According to ML-r²SCAN with HSE06 band edges, a Geᵢ center in magnesium germanium nitride in Pna2₁, no. 33 (remark: further charges may be stable) has a transition level above valence band (0/-1) of 3.5 eV.
At the ML-DD-RSH-CAM level, a V_Sr center in brownmillerite Sr₂ScGaO₅ (remark: further charges may be stable) shows a transition level above valence band (0/-1) of 1.5 eV.
According to ML-r²SCAN with HSE06 band edges, an Al_Si center in barium tetragermanate-type BaSi₄O₉ in P321, no. 150 (remark: further charges may be stable) has a transition level above valence band (0/-1) of 1.6 eV.
According to ML-HSE, a Hᵢ center in rhenium triiodide in P2₁/m, no. 11 (remark: further charges may be stable) has a transition level above valence band (0/-1) of 1.0 eV.
According to ML-HSE, Ge on S's site in ScAlGeS in P63mc (remark: further charges may be stable) has a transition level above valence band (0/-1) of 0.2 eV.
According to ML-HSE, N on Se's site in LiSmSe2 in R-3m (remark: further charges may be stable; 4f levels left out) has a transition level above valence band (0/-1) of 0.2 eV.
At the ML-r²SCAN with HSE06 band edges level, a N_O center in silver aluminate in R-3m, no. 166 (remark: further charges may be stable) shows a transition level above valence band (0/-1) of 1.1 eV.
At the ML-r²SCAN+rVV10 with HSE06 band edges level, an As_S center in rubidium lutetium manganese sulfide RbLuMnS₃ in Cmcm, no. 63 (remark: further charges may be stable) shows a transition level above valence band (0/-1) of 1.2 eV.